# Surrogate-model predictions for real and hypothetical materials (not simulated directly)

We ran ML-HSE06 on a learned potential's paths on Sr hopping between interstitial positions in Sr3In2O6 in I4/mmm (ion charge: 2, path: the easiest) and found that its diffusion barrier is 0.6 eV.